Compound, Space group, System, Functional, Remark, Result
Ba2BeSb2, "C2/m, no. 12", -, ML-DFT (r2SCAN), -, bulk modulus 32.2 GPa
Rb2KYCl6, "P21/c, no. 14", -, ML-r2SCAN+rVV10, -, conduction-band effective mass 4.5 mₑ
NiGe2, "Fm-3m, no. 225", "germanium diffusing interstitially, path: the easiest", ML-r2SCAN on a learned potential's paths, -, migration energy 0.20 eV
ScAl7O12, "R3, no. 146", -, ML-PBE0, -, total (electronic + ionic) dielectric constant 11.3
Ca4GeSi4O14·5H2O, "P1, no. 1", -, ML-r2SCAN+rVV10, -, estimated E_g 5.13 eV
Rb4Rh4S9O3, "R3, no. 146", -, ML-r2SCAN+U, -, m_h* 4.5 mₑ
In0.875Ga0.125As/AlAs0.0625Sb0.9375 on InP(001), -, -, ML-HSE06+SOC, this method failed a lab check, band offset CBM(AlAs0.0625Sb0.9375) − CBM(In0.875Ga0.125As) 1.04 eV
KLa3Se4, "R-3m, no. 166", -, ML-r2SCAN+rVV10, -, estimated E_g 0.00 eV
Tl4SiCS6, "P-1, no. 2", lithium at the silicon position, "an ML model of the study of a defect (r2SCAN, against HSE06's band edges, with one trapped carrier's self-interaction removed)", further charges may be stable, "E_form (mid-gap Fermi level, growth conditions favoring the defect) 0.59 eV"
orthorhombic BaGeO3(001) covered by rhombohedral CaCN2(01-12), -, -, ML-r2SCAN+rVV10 with HSE06 band edges, -, band offset VBM(CaCN2) − VBM(BaGeO3) 2.10 eV
InxGa1−xSb (x = 0.3125)/In0.5Al0.25Ga0.25As on GaSb(001), -, -, ML-HSE06+SOC, this method failed a lab check, band offset VBM(In0.3125Ga0.6875Sb) − VBM(In0.5Al0.25Ga0.25As) 0.66 eV
SmInO3, Pnma, -, ML-r2SCAN+U, -, enthalpy of formation -2.87 eV per atom